Machine-learning estimates, not calculations

ferroelectric orthorhombic HfO₂, Zr incorporated on the Hf sublattice complexed with an interstitial Fe atom by ML-HSE06 (remark: shallow levels aren't counted) → (1-/2-) level relative to the valence band maximum 5.34 eV